Estimates, from a fitted model

# ML-estimated static dielectric constant ε(0); ML-estimated thermal conductivity κ [W/m·K]
Eu1.4La0.6O3: 21 3.0
In2SiO5: 10 6.0
Ba0.1Cd0.9RuO3: 23 3.1
Nb2ZrMnO8: 26 1.7
Ca2EuNbO6: 27 2.6
Ba6Sm2Mo3O18: 24 1.3
Bi2NiO4: 20 2.0
ZnNa4SiTe4O13: 10 1.0
Nd2Zr3W9O36: 14 2.2
Ba2Si2NiS7: 10 1.2
Lu0.5Yb0.5V2O4: 14 5.1
Hf3Lu4O12: 20 2.5
PrKSTeO8: 10 1.9
Sn2V10O21: 23 2.9
Na2S0.04O1.96: 7.1 2.7
Al3HoCa4O10 (Cm, no. 8): 12 2.1
Ba5O15Sb2Ta2: 21 1.8
WScLaO6: 25 3.0
MnZr2Ba2O8: 26 1.8
VMo8K5H6O32 (Cmcm, no. 63): 8 1.5
YTmO3: 17 4.1
Zn4N6O13: 6.5 2.2
CrSb2O8: 11 4.8
MgTa2TiO8: 28 2.7
La2KClO5: 13 1.6
YCu3(OH)6Br3: 7.1 2.1
Gd2SrCs2S5: 12 1.3
Sr2TeP2O9 (P-1, no. 2): 9 1.7